Values estimated by a neural network for materials that may not exist (not simulated directly):

formula; space group; system; theory; isotopically pure lattice thermal conductivity [W/m·K]
Ca2BiGaO6; P21/c; at 300 K; ML-DFT-r2SCAN; 4
triclinic NiU3O10; P-1; at a temperature of 300 K; ML-r2SCAN+U; 5
tetragonal BeCdGe2P4; I-4; at a temperature of 300 K; ML-DFT-r2SCAN; 22
tetragonal ordered TiRu2Sn0.5Si0.5; I41/amd; at a temperature of 300 K; ML-r2SCAN+rVV10; 24